Predictions of a model fitted to DFT for possibly hypothetical materials

When monoclinic chromium tin selenide (Cr₂SnSe₃) in Cm is calculated with ML-r2SCAN, the 400–700 nm absorption cross section per volume of a sphere in water in the small-particle limit is 12.9 μm²/μm³.